# Neural-network predictions for materials that may not exist (not calculations)

Calculations on the dilute limit of Al doping in In (indium) in R-3m with ML-r2SCAN+rVV10 yield a solution energy relative to the elemental solute of 0.6 eV.
With ML-r2SCAN, we obtain for the interface between largely disordered TiZr and ZrO2 (remark: a learned potential made the glass; this method failed a lab check) an EWF of 3.6 eV.
Calculations on Np2TeH39C21N9O3 in P2_1/c with ML-r2SCAN+rVV10 yield a formation energy per atom of -0.3 eV atom⁻¹.
With ML-r2SCAN+rVV10 with HSE06 band edges, we obtain for Ni(111)/single-layer arsenene (remark: this method failed a lab check) a Schottky barrier Φn of 0.9 eV.
With ML-r2SCAN+rVV10, we obtain for La5SbSe3I in I4mm an estimated bandgap energy of 0.0 eV.
With ML-r2SCAN, we obtain for Mg3BeAs2P2N8 in Pmn21 a high-frequency dielectric constant ε∞ (r2SCAN) of 4.6.
With ML-r2SCAN+rVV10 with HSE06 band edges, we obtain for the stannite Cu2CdSnTe4(001)/hexagonal WS2(0001) interface a valence band offset (film relative to the substrate) of 0.8 eV.
With ML-r2SCAN, we obtain for the Ta2N3F(001) surface in P2_1 a surface formation energy of 1.0 J m⁻².
Calculations on a (112)-oriented surface of CuWO4 (copper tungstate) in I4_1/a (from the bulk band edges) with ML-HSE06 yield an ionization potential of 8.6 eV.
Calculations on the GaAs/In0.625Ga0.375As0.8125P0.1875 interface, strained to InAs0.25P0.75 (110) with ML-HSE06 with spin–orbit coupling (remark: this method failed a lab check) yield a conduction band offset (second layer relative to the first layer) of 0.0 eV.
Calculations on Rb4Cd2S6·6H2O in P2_1/c with ML-r2SCAN yield a hole mass of 7 m₀.
Calculations on Y4Sn2Sb2Te11 in P4_12_12 (T = 300 K) with ML-r2SCAN+rVV10 yield a monoisotopic lattice thermal conductivity of 0.8 W/m·K.
With ML-r2SCAN, we obtain for amorphous SiO2/HfO2 with an oxide layer of 50% La and 50% Li, at 3.6×10¹⁴ cations/cm² (remark: a learned potential made the glass; this method failed a lab check; the HfO2 is largely crystalline) a threshold voltage shift of -0.79 V.
With ML-r2SCAN, we obtain for a (321)-oriented surface of yttrium nitride (Y5N4) in I4/m a surface formation energy of 1.2 J m⁻².
With ML-r2SCAN+rVV10 with HSE06 band edges, we obtain for a cubic YH2(110)/tetragonal BaTe3(101) Schottky contact (remark: this method failed a lab check) a Schottky barrier Φn of 0.4 eV.
With ML-r2SCAN, we obtain for the Rb6As2OSe3S4(11-1) surface in Cm a surface formation energy of 0.2 J m⁻².
With ML-r2SCAN, we obtain for non-crystalline Si0.58Ti0.42O1.41N0.4 (remark: a learned potential made the glass) an estimated bandgap with tail states of 2.1 eV.
With ML-r2SCAN, we obtain for Na2Li2ZnTeO6 in P2_1/c an ε(0) of 12.
Calculations on intermetallic LaCuAuIn in F-43m with ML-r2SCAN yield an estimated bandgap energy of 0.0 eV.
Calculations on paired Na-on-Pa and Pa-on-Na antisites in sodium protactinium oxide (Na3PaO4) in Fmmm (charge: 0) with ML-r2SCAN yield a close anti-site pair energy of 2.2 eV.
Calculations on non-crystalline As40Se31Te18Si11 with ML-r2SCAN+D3 (remark: a learned potential made the glass) yield a formation energy of 0.0 eV atom⁻¹.
With ML-r2SCAN with HSE06's shift, we obtain for non-crystalline SiO2-ZrO2-TiO2 (38 mol% ZrO2 and 9 mol% TiO2, balance SiO2) (remark: a learned potential made the glass; this method failed a lab check) an estimated Tauc gap energy ET of 4.8 eV.
With ML-HSE06, we obtain for yttrium silver bismuth selenide (Y15AgBi12Se7) in Pm an estimated bandgap energy of 0.0 eV.
Calculations on Yb9Ti3O2 in P-1 with ML-r2SCAN yield a modulus of elasticity in shear of 26 GPa.